Estimated by a model fitted to DFT

| crystal | symmetry | case | functional | remark | result |
|---|---|---|---|---|---|
| monoclinic HfO2 | P21/c | C on Hf's site next to interstitial Mn | ML-predicted hybrid DFT (HSE06) | shallow levels aren't counted | trap depth Ec − Et (2+/3+) 3.4 eV |
| zircon (ZrSiO4) | - | H_i–Ag_Zr pair | ML-estimated hybrid DFT (HSE06) | shallow levels aren't counted | trap depth Ec − Et (4-/2-) 0.41 eV |
| monoclinic Ga2O3 | - | Cl_i–S_O pair | surrogate hybrid DFT (HSE06) | shallow levels aren't counted | trap level Et − Ev (3+/5+) 0.86 eV |
| 4H-SiC | P6_3mc | O_i–Se_C pair | surrogate hybrid DFT (HSE06) | shallow levels aren't counted | trap level Et − Ev (0/2+) 1.42 eV |
| beta-Si3N4 | P63/m | Sn on Si's site next to Zr on Si's site | ML-estimated hybrid DFT (HSE06) | - | pairing energy for (Sn_Si-Zr_Si) (q = -2) formed from Sn_Si (q = -2) + Zr_Si (q = 0) (> 0 is attractive) 0.48 eV |
| Si2N2O | Cmc2_1 | Ba_Si–As_Si pair | estimated hybrid DFT (HSE06) | shallow levels aren't counted | trap depth Ec − Et (0/+) 5.1 eV |
| zinc blende Si0.5Ge0.5 | - | F_i–Zn_Si pair, alloy with ordered site occupancy | ML-estimated hybrid DFT (HSE06) | - | pairing energy for Fermi level at the valence band maximum (> 0 is attractive) 0.59 eV |
| c-In2O3 | - | O_i–K_i pair | surrogate hybrid DFT (HSE06) | shallow levels aren't counted | trap level Et − Ev (+/2+) 0.56 eV |